Surrogate-model predictions

{"formula": "4H-SiC", "case": "F_C-S_C complex", "xc": "ML-estimated HSE06", "remark": "shallow levels aren't counted", "ε(+2/+1) − E_V [eV]": 2.04}
{"formula": "polar orthorhombic HfO2", "case": "interstitial H beside C replacing a Hf atom", "xc": "surrogate HSE06", "complex binding energy, C_Hf(-2) + H_i(-1) → C_Hf–H_i(-3) [eV]": 1.9}